Values estimated by a neural network for materials that may not exist (not first-principles results)

Task: estimate the ML-r2SCAN+rVV10 shifted to the HSE06 gap result for CdIn6Cl8 (#148).
Answer: ideal PCE at 0.5 μm absorber thickness (direct transitions only) 2.9 %

Task: estimate the ML-r2SCAN+rVV10 result for Bi6Sb3Ir4 (#65).
Answer: absorptive part of the interband relative permittivity at 1.5 eV 26.9